## trigonal BaMg5Sb4 (P-3m1, No. 164)
ML-r2SCAN+rVV10 results
predicted VBM–CBM gap: 0.72 eV

## crystalline YN electrode on amorphous ZrO2
ML-r2SCAN results
remark: a learned potential made the glass; this method failed a lab check
metal gate effective work function: 3.75 eV

## Sr3Al2As4 (C2/c), Be on Al's site
ML-DD-RSH-CAM results
remark: further charges may be stable
(0/+) charge transition level above the VBM: 0.01 eV

## amorphous Si-Al-Ti-Mg-O (cation ratio Si:Al:Ti:Mg = 42:32:17:9)
ML-r2SCAN results
remark: a learned potential made the glass
formation energy: -3.01 eV atom⁻¹

## cubic BeSe(110) on a tetragonal NaMgAs(001) substrate
ML-r2SCAN+rVV10 with HSE06 band edges results
valence-band edge of BeSe above that of NaMgAs: -2.78 eV

## monoclinic BaCoPoO5 (C2/c, No. 15)
ML-HSE06 results
predicted VBM–CBM gap: 0.70 eV

## tetragonal Ag3KGa20Po32 (I-42m, No. 121)
ML-r2SCAN results
r2SCAN high-frequency relative permittivity: 13.9

## orthorhombic SrPtAu (Pnma, No. 62), (100) surface plane
an ML model of the study of adsorption in HSE06+D4 (starting from r2SCAN+rVV10's structures) results
adsorption energy E_ads of CO calculated using HSE06 with the D4 dispersion correction: -1.64 eV

## CsCl-type TmTl(110)/rhombohedral Sb2Te3(0001) interface
ML-r2SCAN+rVV10 with HSE06 band edges results
remark: this method failed a lab check; 4f levels left out
n-type Schottky barrier: -0.25 eV

## orthorhombic ZrSi(001)/cubic ZrO2(111) interface
ML-r2SCAN+rVV10 results
remark: this method failed a lab check
ideal work of separation (W_sep): 1.37 J/m²

## orthorhombic CaY7As8 (Pbcm, No. 57)
ML-r2SCAN results
predicted VBM–CBM gap: 0.00 eV

## Li in the Co matrix (T = 600 K)
ML-r2SCAN results
Gibbs free energy of grain boundary segregation: -0.24 eV

## chalcopyrite MgGeAs2(001) on a trigonal La2O2S(0001) substrate
ML-r2SCAN+rVV10 with HSE06 band edges results
valence-band edge of MgGeAs2 above that of La2O2S: 1.83 eV

## Zr18NbN16 (Pmma)
ML-r2SCAN results
shear modulus: 142 GPa

## amorphous Sr26.4Hf12.7Y6.4O40.9N13.6
ML-r2SCAN+rVV10 results
remark: a learned potential made the glass
mass density: 5.84 g/cm^3

## orthorhombic Pb2SeS (Amm2, No. 38)
ML-r2SCAN results
bulk modulus: 38.3 GPa

## Cr(110) bonded to zinc blende-structured SiC(110)
ML-r2SCAN+rVV10 with HSE06 band edges results
n-type Schottky barrier: 0.51 eV

## HfN(100)/1L SnS2 junction
ML-r2SCAN+rVV10 with HSE06 band edges results
remark: this method failed a lab check
n-type Schottky barrier: 0.20 eV

## Fe(110) bonded to Bi2O3(010)
ML-r2SCAN+rVV10 with HSE06 band edges results
n-type Schottky barrier: 1.07 eV

## cubic Mg3SnO (Pm-3m, No. 221), neutral O-site vacancy, O-rich chemical potentials
ML-r2SCAN+rVV10 results
formation enthalpy: 6.09 eV

## cubic K2NaIrH6 (Fm-3m, No. 225)
ML-HSE06 results
static dielectric constant: 7.0

## LuSi on top of diamond(001)
ML-r2SCAN with HSE06 band edges results
remark: this method failed a lab check
n-type Schottky barrier: 4.32 eV

## CsBe2P3O10 (C2/c)
ML-r2SCAN results
static dielectric constant: 5.29

## amorphous Sb67Mg26Y7 oxynitride with 6% N
ML-r2SCAN results
remark: a learned potential made the glass
formation energy: -2.05 eV atom⁻¹

## SiO2/HfO2 (amorphous, oxide dipole layer with Te/Y = 75/25)
ML-r2SCAN results
remark: a learned potential made the glass; this method failed a lab check; the HfO2 is largely crystalline
ΔVt: -0.692 V

## α-Al(110)/trigonal CaMg2Bi2(0001) interface
ML-r2SCAN+rVV10 results
remark: this method failed a lab check
ideal work of separation (W_sep): 0.91 J/m²

## AgAuZn5 (P4/mmm), (102) surface
ML-RPBE results
energy of sulfur adsorption with the revised Perdew–Burke–Ernzerhof (RPBE) functional: -0.76 eV

## Mn2Fe3Ga3 (Cm), neutral Mn vacancy, Mn-rich
ML-r2SCAN results
formation enthalpy: 0.68 eV

## monoclinic SrMnNbO4 (P2_1/m, No. 11)
ML-r2SCAN+U and PBEsol+U results
static dielectric constant: 13.5

## monoclinic WNi5Rh2 (C2/m, No. 12)
ML-r2SCAN results
heat of formation: -0.03 eV atom⁻¹

## monoclinic Zn2InPN4 (Pc, No. 7)
ML-r2SCAN+rVV10 results
bulk modulus: 185 GPa

## bilayer MnTe
ML-r2SCAN+rVV10 results
remark: this method failed a lab check
work of adhesion (W_ad): 0.318 J/m²